Values estimated by a neural network (not simulated directly):

We ran ML-r²SCAN on the (012) surface of TlNiF5 (space group P212121) and found that its surface energy σ is 0.55 J m-2.
We ran ML-r²SCAN on the (410) surface of HfSi (space group Pnma) and found that its surface energy σ is 1.85 J m-2.